According to ML-r2SCAN+rVV10, C₂H₇BaO₈As (space group Cm) has a hole effective mass mp* of 10.0 mₑ.
According to ML-r2SCAN, CrSn₃(AsO₄)₆ (space group R3) has a hole effective mass mp* of 15.2 mₑ.
According to ML-r2SCAN+U, RaY₄O₄(PO₄)₄ (space group P1̄) has a hole effective mass mp* of 16.1 mₑ.
At the ML-r2SCAN level, KSn2F5 (space group C2/m) shows a hole effective mass mp* of 2.12 mₑ.
At the ML-r2SCAN+rVV10, averaged at 300 K level, Tm(NO₃)₃ (space group P2₁/c) shows a ⟨mh*⟩ of 12.2 mₑ.
According to ML-r2SCAN+U, Tl3Ni2PaO6 (space group C2/m) has a hole effective mass mp* of 0.93 mₑ.
At the ML-r2SCAN level, EuGe(BO3)2 (space group R-3) shows a hole effective mass mp* of 45 mₑ.
According to ML-r2SCAN, SnIrI₅ (space group P2₁) has a hole effective mass mp* of 1.82 mₑ.
According to ML-r2SCAN+rVV10, averaged at 300 K, ZnSnO2 (space group Pna21) has a ⟨mh*⟩ of 1.55 mₑ.
At the ML-r2SCAN+rVV10 level, Bi2PoS5 (space group Cmcm) shows a hole effective mass mp* of 0.56 mₑ.
According to ML-r2SCAN, PdCrPaO₆ (space group P3̄1c) has a hole effective mass mp* of 5.5 mₑ.
At the ML-r2SCAN level, Cs₂Rb₂RuO₄ (space group C2/m) shows a hole effective mass mp* of 24.2 mₑ.